{"formula": "MgB2O3F2", "sg": "P2_1", "xc": "ML-DFT (r2SCAN)", "static relative permittivity": 5.1}